Estimates, from a fitted model

Actually the ML-estimated heat of formation of Be2SiSe4 is -0.8 eV/atom. Caption: Si4Ir13 unit cell. ML-estimated formation enthalpy: -0.42 eV atom⁻¹.